Values estimated by a neural network for materials that may not exist (not calculations):

RuTe$_2$ (110) covered by ZnTiO$_3$ (0001), lattice match 2
functional: ML-r²SCAN+rVV10
interface dipole: 0.02 eV

Rb$_3$Pa$_7$In$_3$F$_{41}$ in Ibam
functional: ML-DFT (r2SCAN)
electron effective mass for density of states calculations: 28 m0